compound, symmetry, functional, static dielectric constant
Mg2YAlTe5, Cmc21, ML-r2SCAN, 13.4
TmSc₃O₆, C2, ML-r2SCAN, 15.2
Rb₆Na₃AsP₂, P6₃/mmc, ML-r2SCAN, 14.1
bismuth niobate, C2, "ML-r2SCAN+U, with HSE06's ε∞", 37.6
BeMnTeS, R3m, ML-r2SCAN+rVV10 and HSE06, 7.9
CsAu(BrO₃)₄, C2, ML-r2SCAN, 5.91
K4Na3LiSi8, P21/c, ML-r2SCAN, 12.0
Cs3BiO4, P21, ML-r2SCAN, 8.9
Sr₂CaMoO₆, P2₁/c, ML-r2SCAN, 23.6
Li2BeB2O5, Imm2, ML-r2SCAN, 6.35
P-phase copper(I) tetrathiomolybdate, -, ML-r2SCAN and r2SCAN+rVV10, 6.6
gadolinium zirconate, Fd3̄m, "ML-r2SCAN, with HSE06's ε∞", 40.6
KVTeO₆, P3̄1c, ML-r2SCAN and HSE06, 11.7
Ba3ZnV2O9, P-3m1, ML-r2SCANh, 77
K₂SnBr₄·H₂O, Pnma, ML-r2SCAN, 11.7
Ag₂BeGeO₄, Pmn2₁, ML-r2SCAN, 9.7